Output of a DFT surrogate for real and hypothetical materials:

When the Mo(110)/single-layer WSi₂N₄ junction is calculated with ML-r²SCAN+rVV10 with HSE06 band edges (remark: this method failed a lab check), the n-SBH is 0.34 eV.
When Al(001) on Ca-ended CaZrO3(010) (orthorhombic perovskite structure) is calculated with ML-r²SCAN+rVV10 (remark: this method failed a lab check), the work of separation is 1.19 J/m².
We ran ML-r2SCAN on Ti₆Cr₃Au₄C₆ (R3m) and found that its K_0 is 180 GPa.
We ran ML-r²SCAN+rVV10 on K₄Nd₃BiTe₈ (R3̄m) and found that its electron effective mass m* is 0.49 m_0.
We ran ML-r2SCAN on the a-SiO₂/a-HfO₂ heterostructure with a ternary oxide interlayer of 50 cation% Ba and 50 cation% Yb (remark: a learned potential made the glass; this method failed a lab check; the HfO2 is largely crystalline) and found that its threshold-voltage change (ΔV_TH) is -0.917 V.
When I41/a HfGeO4(001) on I41/amd WB(001) is calculated with ML-r²SCAN+rVV10 (remark: this method failed a lab check), the work of separation is 1.94 J/m².
We ran ML-r²SCAN+rVV10 on SeS (C2) and found that its E_form is 0.04 eV atom⁻¹.
We ran ML-r2SCAN on Ca₂Al₂NiH₂IrRu (I4/mmm) and found that its plasma frequency is 3.62 eV.
When a barium-for-rubidium substitution in Rb₂UO₄ (I4/mmm) is calculated with ML-DD-RSH-CAM (remark: further charges may be stable), the (+1/0) level relative to the valence band maximum is 3.76 eV.
When the β-Al₀.₂₅In₀.₅Ga₁.₂₅O₃/β-AlGaO₃ interface, pseudomorphic on β-AlGaO₃(2̄01) is calculated with an ML model of a dielectric-dependent hybrid with spin–orbit coupling (remark: this method failed a lab check), the valence band offset E_v(β-Al₀.₂₅In₀.₅Ga₁.₂₅O₃) − E_v(β-AlGaO₃) is 0.66 eV.
When InGa₂AlO₆ (C2/c) is calculated with ML-r2SCAN, the ion-clamped dielectric constant (r²SCAN) is 3.69.
We ran ML-RPBE on SrPd₉Ni₄ (001) (I4/mcm) and found that its RPBE-calculated hydrogen adsorption energy ΔE_H* is -0.44 eV.
When the GaAs/Al₀.₅₆₂₅Ga₀.₄₃₇₅As₀.₃₁₂₅P₀.₆₈₇₅ interface, pseudomorphic on AlAs(001) is calculated with ML-HSE06 with spin–orbit coupling (remark: this method failed a lab check), the conduction band offset E_c(Al₀.₅₆₂₅Ga₀.₄₃₇₅As₀.₃₁₂₅P₀.₆₈₇₅) − E_c(GaAs) is 0.02 eV.
When Ni₂CdO₃ (101̄1) (P3̄m1) (from the bulk band edges) is calculated with ML-r2SCAN, the VBM depth below vacuum is 4.88 eV.
We ran ML-r2SCAN on PdGa (Pm3̄m) and found that its electron-phonon resistivity at 300 K is 14.3 uOhm cm.
When MgMnTl₃Fe₄CoO₁₁ (R3m) is calculated with ML-HSE06, the electronic dielectric constant is 5.85.